Estimated by a model fitted to DFT

Task: estimate the surrogate HSE06 result for the first-neighbour pair formed by Li on the Si sublattice and the Li interstitial in α-quartz SiO2.
Answer: binding energy (positive if they attract) (between neutral defects) 7.71 eV

Q: What does ML-predicted HSE06 give for a nearest-neighbor pair of a Zn atom occupying a Zr site and a Sc_Si substitution in zircon (ZrSiO4)?
A: The binding energy (positive if they attract) (Sc_Si(-1) + Zn_Zr(0) → Sc_Si–Zn_Zr(-1)) is 0.95 eV.

Task: estimate the surrogate HSE06 result for a F_O substitution next to interstitial Cu in MgO (Fm-3m).
Answer: neutral-state association energy 2.11 eV

Task: estimate the ML-estimated HSE06 result for the C_Si substitutional defect as a nearest neighbour of one Si atom in an interstitial position in zinc-blende SiGe (an ordered alloy).
Answer: binding energy of the neutral pair 1.26 eV

Task: estimate the ML-estimated HSE06 result for As occupying one Al site immediately neighbouring a single W atom replacing Al in α-Al2O3.
Answer: binding energy (positive if they attract) (Fermi level at the valence band's top) -2.34 eV

Q: What does ML-HSE06 give for a F_N substitution paired with substitutional strontium on the gallium sublattice in wurtzite GaN?
A: The complex binding energy with E_F at the conduction band's bottom is 1.27 eV.

Task: estimate the ML-HSE06 result for one Ti atom in place of a host Zn atom in the first coordination shell of one P atom in place of a host Se atom in zinc-blende ZnSe.
Answer: equilibrium binding energy at the conduction band's bottom 0.21 eV

Task: estimate the surrogate HSE06 result for the nearest-neighbour pair of Li at an interstitial site and the Ba_Si substitutional defect in diamond cubic Si (Fd-3m).
Answer: binding energy (positive if they attract) (between neutral defects) 1.29 eV

Task: estimate the estimated HSE06 result for an extra, interstitial carbon atom next to a potassium atom at an interstitial site in orthorhombic Si2N2O.
Answer: pair binding energy at total charge 0 1.78 eV

Task: estimate the surrogate HSE06 result for a nearest-neighbor pair of a Li_i interstitial and Be in place of one Hf atom in monoclinic HfO2.
Answer: energy lowering upon pairing, Be_Hf(0) + Li_i(+1) → Be_Hf–Li_i(+1) 1.31 eV

Q: What does ML-HSE06 give for one O atom in an interstitial position next to Re at a site normally held by La in hexagonal La2O3?
A: The binding energy (positive if they attract) (Re_La(-1) + O_i(-2) → Re_La–O_i(-3)) is 0.36 eV.

Q: What does ML-predicted HSE06 give for substitutional manganese on the aluminum sublattice paired with a V_Al vacancy in wurtzite AlN (P63mc)?
A: The complex binding energy with E_F at the conduction band's bottom is -1.37 eV.

Task: estimate the surrogate HSE06 result for vanadium replacing silicon complexed with vanadium replacing silicon in 4H-SiC.
Answer: binding energy (positive if they attract) (vanadium_Si(0) + vanadium_Si(0) → vanadium_Si–vanadium_Si(0)) 0.48 eV

Q: What does ML-HSE06 give for Br on O's site next to Ni on Hf's site in HfSiO4 (I41/amd)?
A: The charge-conserving binding energy for Br_O(+1) + Ni_Hf(0) → Br_O–Ni_Hf(+1) is 1.35 eV.

Task: estimate the ML-HSE06 result for substitutional Si on the Zn site next to C at a site normally held by O in wurtzite ZnO (P63mc).
Answer: binding energy (positive if they attract) (Fermi level at the valence band's top) -2.07 eV

Q: What does estimated HSE06 give for the W_Hf-Zn_Hf pair in HfZrO4 (Pc) (an ordered alloy)?
A: The binding energy (positive if they attract) (Fermi level at the host's own trapped hole's level) is 0.18 eV.